Machine-learning estimates, not calculations

Formula & Theory & Remark & Result \\
\hline
tetragonal Nb3Si2(100) covered by cubic Co2MnGa(110) & surrogate r2SCAN+rVV10 & - & work of separation per unit area 3.95 J/m2 \\
tetragonal Sr4As2O(001) covered by cubic LaRh2(100) & surrogate r2SCAN+rVV10 & this method failed a lab check: work of separation & work of separation per unit area 1.64 J/m2 \\
cubic chromium(110) covered by hexagonal Ru2B3(10-10) & surrogate r2SCAN+rVV10 & - & work of separation per unit area 5.05 J/m2 \\
trigonal Ge2As2Te5(0001) covered by hexagonal scandium monotelluride (10-10) & surrogate r2SCAN+rVV10 & this method failed a lab check: work of separation & work of separation per unit area 0.36 J/m2 \\
tetragonal manganese aluminum (001) covered by cubic trimolybdenum silicide (110) & surrogate r2SCAN+rVV10 & - & work of separation per unit area 4.89 J/m2 \\
rhombohedral AgScO2(0001) covered by cubic rhodium(110) & surrogate r2SCAN+rVV10 & this method failed a lab check: work of separation & work of separation per unit area 2.32 J/m2 \\
tetragonal manganese aluminum (001) covered by hexagonal rhenium(0001) & surrogate r2SCAN+rVV10 & - & work of separation per unit area 4.6 J/m2 \\
tetragonal Ta3B2(111) covered by hexagonal palladium monotelluride (10-10) & surrogate r2SCAN+rVV10 & - & work of separation per unit area 2.73 J/m2 \\
I4/m Ti5Te4(100) on P6/mmm ScB2(10-11) & surrogate r2SCAN+rVV10 & - & work of separation per unit area 0.98 J/m2 \\
film of hafnium(0001) on FeB-structured titanium monoboride (101) & surrogate r2SCAN+rVV10 & this method has passed no lab check, and failed one on pairs that react & interface separation energy 4.84 J/m2 \\
tetragonal tetrapalladium sulfide (110) covered by hexagonal tungsten carbide (10-10) & surrogate r2SCAN+rVV10 & - & work of separation per unit area 3.58 J/m2 \\
film of molybdenum(110) on paratellurite-structured tellurium dioxide (101) & surrogate r2SCAN+rVV10 & this method failed a lab check: a work of adhesion's change between two substrates & interface separation energy 2.96 J/m2 \\
hexagonal SrTa4O11(10-12) covered by hexagonal ruthenium(10-11) & surrogate r2SCAN+rVV10 & this method failed a lab check: work of separation & work of separation per unit area 1.74 J/m2 \\
monoclinic nickel tungstate (120) covered by tetragonal SrZnF4(001) & surrogate r2SCAN+rVV10 & - & work of separation per unit area 1.05 J/m2 \\
cubic LuNiSb(110) covered by rhombohedral strontium nitride iodide (10-14) & surrogate r2SCAN+rVV10 & - & work of separation per unit area 0.93 J/m2 \\
Pnma LaInO3(110) on C2/c Nb2O5(100) & surrogate r2SCAN+rVV10 & - & work of separation per unit area 1.63 J/m2 \\
Be(0001) on LiTaO3(10−10) (lithium niobate structure) & surrogate r2SCAN+rVV10 & this method failed a lab check: a work of adhesion's change between two substrates & interface separation energy 0.88 J/m2 \\
orthorhombic BaCu2Se2(100) covered by cubic vanadium dihydride (110) & surrogate r2SCAN+rVV10 & this method failed a lab check: work of separation & work of separation per unit area 1.73 J/m2 \\
orthorhombic Cu3Al(021) covered by cubic iron rhodium (110) & surrogate r2SCAN+rVV10 & - & work of separation per unit area 3.46 J/m2 \\
cubic V3Sb(110) covered by tetragonal SrNb4O6(001) & surrogate r2SCAN+rVV10 & - & work of separation per unit area 2.98 J/m2 \\
rhombohedral magnesium cyanamide (01-12) covered by tetragonal pentaniobium trisilicide (100) & surrogate r2SCAN+rVV10 & this method failed a lab check: work of separation & work of separation per unit area 1.18 J/m2 \\
cubic cobalt disilicide (110) covered by hexagonal LaCu2(10-10) & surrogate r2SCAN+rVV10 & - & work of separation per unit area 3.14 J/m2 \\
cubic lutetium monosulfide (100) covered by cubic LaPt2(110) & surrogate r2SCAN+rVV10 & - & work of separation per unit area 2.2 J/m2 \\
cubic indium antimonide (100) covered by monoclinic CuNbO3(110) & surrogate r2SCAN+rVV10 & - & work of separation per unit area 0.89 J/m2 \\
hexagonal Nb4AlC3(0001) covered by tetragonal CoPt(100) & surrogate r2SCAN+rVV10 & - & work of separation per unit area 5.27 J/m2 \\
cubic LaMg2(111) covered by cubic HfW2(111) & surrogate r2SCAN+rVV10 & - & work of separation per unit area 3.57 J/m2 \\
monoclinic Bi2In4S9(100) covered by cubic PaAs(100) & surrogate r2SCAN+rVV10 & this method failed a lab check: work of separation & work of separation per unit area 0.92 J/m2 \\
rhombohedral PdCoO2(01-12) covered by hexagonal hafnium(0001) & surrogate r2SCAN+rVV10 & - & work of separation per unit area 4.51 J/m2 \\
cubic magnesium germanide (110) covered by cubic aluminum(100) & surrogate r2SCAN+rVV10 & this method failed a lab check: work of separation & work of separation per unit area 1.29 J/m2 \\
cubic rubidium chloride (100) covered by orthorhombic Nb2B3(010) & surrogate r2SCAN+rVV10 & this method failed a lab check: work of separation & work of separation per unit area 0.42 J/m2 \\
I4/mmm Gd2BiO2(101) on Fm-3m Pd(110) & surrogate r2SCAN+rVV10 & - & work of separation per unit area 2.5 J/m2 \\
tungsten(100) [Im-3m] covered by orthorhombic niobium monoboride (111) & surrogate r2SCAN+rVV10 & - & work of separation per unit area 5.82 J/m2 \\